{"compound": "TeS2", "space_group": "Fdd2", "method": "ML-r²SCAN", "remark": "without LO-TO splitting", "highest-frequency Γ mode without LO–TO splitting [cm-1]": 407}
{"compound": "TlTcCl4", "space_group": "P-1, #2", "method": "ML-r2SCAN+rVV10", "remark": "without LO-TO splitting", "highest-frequency Γ mode without LO–TO splitting [cm-1]": 367}
{"compound": "Ra2YNbO6", "space_group": "Fm-3m, #225", "method": "ML-r²SCAN", "remark": "without LO-TO splitting", "highest-frequency Γ mode without LO–TO splitting [cm-1]": 781}
{"compound": "CsAgMnCl4", "space_group": "P2_1/m, #11", "method": "ML-r²SCAN", "remark": "without LO-TO splitting", "highest-frequency Γ mode without LO–TO splitting [cm-1]": 297}